Estimates, from a fitted model

# ML-estimated Debye temperature [kelvin]; ML-estimated shear modulus μ [GPa]
GdRhBi (F-43m, no. 216): 194 38.4
ZrTaBi: 224 53
Mg3Si0.3P0.7: 466 34.9
Yb3Fe5O12: 477 67
PrCeTe: 175 24.9
Hf2CuSn3: 276 55
Sr0.5Cu0.5IrO3 (Pnma, no. 62): 364 59
SrIn3: 191 21.3
HfPd2Ga (Fm-3m): 189 26.8
NbZnS2: 326 46.7
Zr3.45Sn0.55: 261 43.1
LaOs4Cd12: 214 40.6
Y3Sb4Hg3: 201 29.9
AgSi2: 350 37.4
YPt6Mg6: 272 49.0
SmAl8Cu4: 463 65
KHo(WO4)2: 316 39.2
LaBiPd: 209 32.4
Eu0.95Ca0.05: 119 8.2
TaCuSeO: 249 49.8
Cd3Ge2Te6: 154 13.6
Cs2F2Fe2OS2: 207 14.4
GdSi2Ru3: 393 93
Ir0.551In0.029Co0.36Se2: 252 44.2
Bi3Cu: 119 12.5
CsCrSe2 (R3m): 217 25.3
SnBi: 144 17.8
Gd2Mn3Ag9P7 (P-6, no. 174): 247 37.6
CeTlCo4: 249 39.3
Sr2Mn3(PTe)2: 233 27.8
Ru7C19SO19: 254 10.9
CeCuPd2: 239 38.5